Estimated by a model fitted to DFT

film of LaB₆ (111) [Pm3̄m] on Na₂Te (111) [Fm3̄m] by estimated r²SCAN+rVV10 (remark: this method failed a lab check: work of separation) -> work of separation 0.5 J/m²
P42/mnm RuO2(110) on I41md NbP(103) by estimated r²SCAN+rVV10 -> work of separation 1.8 J/m²
film of MnF₂ (100) [P4₂/mnm] on BaTiO₃ (100) [P4mm] by estimated r²SCAN+rVV10 -> work of separation 0.8 J/m²
film of MoO₂ (001) [P4₂/mnm] on GaF₃ (101̄4) [R3̄c] by estimated r²SCAN+rVV10 (remark: this method failed a lab check: work of separation) -> work of separation 1.6 J/m²
film of PdGe (101) [Pnma] on PtGe₂ (110) [Pnnm] by estimated r²SCAN+rVV10 -> work of separation 1.8 J/m²
Pt(111) on B-ended YB2(0001) (aluminium diboride structure) by estimated r²SCAN+rVV10 (remark: this method has passed no lab check, and failed one on pairs that react) -> work of separation 5 J/m²
film of MoP (0001) [P6̄m2] on KAgO (110) [I4/mmm] by estimated r²SCAN+rVV10 (remark: this method failed a lab check: work of separation) -> work of separation 1.8 J/m²
film of PbS (100) [Fm3̄m] on GeTe (112̄0) [R3m] by estimated r²SCAN+rVV10 -> work of separation 0.4 J/m²
film of ErSb (100) [Fm3̄m] on DyNiSb (110) [F4̄3m] by estimated r²SCAN+rVV10 (remark: this method failed a lab check: work of separation) -> work of separation 1.5 J/m²
Fm-3m TbAs(100) on F-43m ZnTe(100) by estimated r²SCAN+rVV10 (remark: this method failed a lab check: work of separation) -> work of separation 0.9 J/m²
film of Ru (0001) [P6₃/mmc] on ZnTiO₃ (0001) [R3̄] by estimated r²SCAN+rVV10 (remark: this method failed a lab check: work of separation) -> work of separation 1.4 J/m²
film of TbTe (100) [Fm3̄m] on PdCu₃ (110) [Pm3̄m] by estimated r²SCAN+rVV10 -> work of separation 2 J/m²
Pm-3m FeNi3(110) on I4/mmm Y2BiO2(101) by estimated r²SCAN+rVV10 -> work of separation 1.7 J/m²
film of PtIn₂ (110) [Fm3̄m] on V₃Ge (110) [Pm3̄n] by estimated r²SCAN+rVV10 -> work of separation 3.3 J/m²
Cmcm ZrSi2(010) on P4/mmm TiAlN2(001) [rock salt (100)] by estimated r²SCAN+rVV10 -> work of separation 2.7 J/m²
film of NdMg₂ (110) [Fd3̄m] on Ni₃Si (110) [Pm3̄m] by estimated r²SCAN+rVV10 -> work of separation 3.7 J/m²
film of Ga (001) [Cmce] on Bi₂Te₃ (0001) [R3̄m] by estimated r²SCAN+rVV10 (remark: this method failed a lab check: work of separation) -> work of separation 0.5 J/m²
Fm-3m Li2Te(110) on F-43m CdS(110) by estimated r²SCAN+rVV10 -> work of separation 0.4 J/m²
film of NbRu (101) [P4/mmm] on TaNi₂ (110) [I4/mmm] by estimated r²SCAN+rVV10 -> work of separation 4.7 J/m²
P4/mmm CoPt(001) on I4/mmm TiGa3(001) by estimated r²SCAN+rVV10 -> work of separation 5.2 J/m²
film of Ag (111) [Fm3̄m] on MgTe (112̄0) [P6₃mc] by estimated r²SCAN+rVV10 (remark: this method failed a lab check: work of separation) -> work of separation 0.7 J/m²
film of Sm₂O₂Te (101) [I4/mmm] on MgBr₂ (0001) [P3̄m1] by estimated r²SCAN+rVV10 -> work of separation 0.4 J/m²
Pm-3m Po(100) on R-3c Ni3C(01-12) by estimated r²SCAN+rVV10 -> work of separation 2.3 J/m²
film of Sb (0001) [R3̄m] on Fe (110) [Im3̄m] by estimated r²SCAN+rVV10 -> work of separation 1.8 J/m²